crystal; space group; theory; bulk modulus K [GPa]
Ni₆TeRh₃O₂₀; P2₁/c; ML-r2SCAN+U; 189
NaHf₂PaS₂N₃; P1; ML-r²SCAN; 105
strontium gold germanide SrAu₄Ge₃; P1̄; ML-r²SCAN; 77
TiNiRuZn; F-43m; ML-r²SCAN; 201